| Crystal | Symmetry | System | Functional | Remark | Result |
|---|---|---|---|---|---|
| Ba3MgTa2O9 | P-3m1 | - | ML-r2SCAN meta-GGA | - | formation energy -3.33 eV/atom |
| Sr3HfO5 | C2 | (100) surface, from the bulk band edges | ML-r2SCAN meta-GGA | - | ionization potential 3.79 eV |
| Ag₂CdSiTe₄ | I4̄2m | yttrium-for-cadmium substitution, under the most favorable growth conditions for the defect | ML-r2SCAN+rVV10 with HSE06 band edges | further charges may be stable | formation energy with Fermi level in mid gap 1.52 eV |
| CaZnGe(0001) slab | P6₃/mmc | - | ML-r2SCAN meta-GGA | - | work function 1.60 eV |